formula & symmetry & theory & B [GPa] \\
\hline
Cr$_{3}$Ni$_{3}$Ag$_{3}$Rh$_{3}$C$_{16}$ & P1 & ML-r2SCAN meta-GGA & 172 \\
AgNiPt6 & P4/mmm & ML-r2SCAN meta-GGA & 231 \\
Sc$_{2}$Co$_{3}$C$_{2}$ & C2/m & ML-r2SCAN meta-GGA & 164 \\
strontium niobium tungsten nitride Sr2NbWN5 & Cmc21 & ML-r2SCAN meta-GGA & 83 \\
LaCuMgSi$_{2}$ & I$\bar{4}$m2 & ML-r2SCAN meta-GGA & 87 \\
RhCoAg$_{4}$ & P2/m & ML-r²SCAN+rVV10 & 127 \\
Ru2Si & I4/mcm & ML-r2SCAN meta-GGA & 276 \\
Sc$_{5}$IrGa$_{2}$ & I4/mcm & ML-r2SCAN meta-GGA & 84 \\
Y$_{4}$MnIn & C2/m & ML-r2SCAN meta-GGA & 50 \\
DyAuSi & P6$_{3}$mc & ML-r2SCAN meta-GGA & 104 \\
Cr4CoPt & F-43m & ML-r2SCAN meta-GGA & 163 \\
GdOs$_{2}$ & P6$_{3}$/mmc & ML-r2SCAN meta-GGA & 210 \\